Approximate values from a learned model for materials that may not exist (not calculations):

Crystal, Space group, Case, Method, Formation energy [eV]
CsFeMn, Pmma, "neutral v_Fe defect, Fe-rich", ML-r2SCAN+rVV10, 0.6
PbCo₂(PO₄)₂, P1̄, "neutral v_O defect, O-rich", ML-r2SCAN+U, 4.6
sodium phosphide, P6₃/mmc, "neutral v_P defect, P-rich", ML-DFT-r2SCAN, 2.9
BiHfGe₂O₈, I4̄m2, "neutral v_Bi defect, Bi-rich", ML-DFT-r2SCAN, 6.2